Output of a DFT surrogate

With ML-r²SCAN, we obtain for rhombohedral tantalum silver nitride Ta₂AgN (space group No. 166) a B/G of 2.53.

Calculations on tetragonal La-Rh-Ag compound La₅Rh₂Ag (space group No. 140) with ML-r²SCAN yield a L* value of 80.1.

With ML-r²SCAN, we obtain for monoclinic calcium lanthanum rhodium oxide Ca₂LaRhO₅ (space group No. 12) a polaron binding energy E_pol (electron) of 157 meV.

With ML-r2SCAN, of the electrons alone, at long wavelengths, we obtain for SnTa2O6 (space group C2/c) a n_max − n_min of 0.156.

With ML-r2SCAN and r2SCAN+rVV10, we obtain for Mg2SiAg4GeTe8 (space group P-1) a refractive index (RI) of 3.03.

Calculations on monoclinic Sr₂GeSb₂ (space group No. 14) with ML-r2SCAN+rVV10 shifted to the HSE06 gap yield an optical anisotropy Δn (589 nm) of 0.75.

Calculations on tetragonal sodium gold oxide Na₃AuO₃ (space group No. 136) with ML-r²SCAN yield an electron effective mass along c of 3.2 m0.

With ML-r2SCAN with HSE06 band edges, we obtain for ZrTe3 on O-terminated diamond(001) (remark: this method failed a lab check) a p-type Schottky barrier of 2.34 eV.